Estimates for ideal, clean interfaces

## thorium(IV) nitride (0001) [R-3m] with an yttrium oxyfluoride (0001) [R-3m] overlayer
ML-r²SCAN+rVV10 results
work per unit area to separate the interface into two free surfaces: 1.3 J m-2

## zinc tin arsenide (110) [I-42d] with a PdGa(110) [P2₁3] overlayer
ML-r²SCAN+rVV10 results
remark: this method failed a lab check: work of separation
work per unit area to separate the interface into two free surfaces: 1.7 J m-2

## rubidium azide (001) [I4/mcm] with a titanium trialuminide (001) [I4/mmm] overlayer
ML-r²SCAN+rVV10 results
remark: this method failed a lab check: work of separation
work per unit area to separate the interface into two free surfaces: 1.4 J m-2

## niobium arsenide (103) [I4₁md] with a zinc(0001) [P6₃/mmc] overlayer
ML-r²SCAN+rVV10 results
work per unit area to separate the interface into two free surfaces: 1.2 J m-2

## molybdenum disulfide (0001) [P6₃/mmc] with a scandium digermanide (010) [Cmcm] overlayer
ML-r²SCAN+rVV10 results
remark: this method failed a lab check: work of separation
work per unit area to separate the interface into two free surfaces: 1.2 J m-2

## protactinium nitride (100) [Fm-3m] with a zirconium disilicide (021) [Cmcm] overlayer
ML-r²SCAN+rVV10 results
work per unit area to separate the interface into two free surfaces: 2.1 J m-2

## hafnium tritelluride (001) [P2₁/m] with a beryllium(10-11) [P6₃/mmc] overlayer
ML-r²SCAN+rVV10 results
work per unit area to separate the interface into two free surfaces: 0.8 J m-2

## Ca₂PI(0001) [R-3m] with a Cu₂SnTe₃(010) [Imm2] overlayer
ML-r²SCAN+rVV10 results
remark: this method failed a lab check: work of separation
work per unit area to separate the interface into two free surfaces: 0.2 J m-2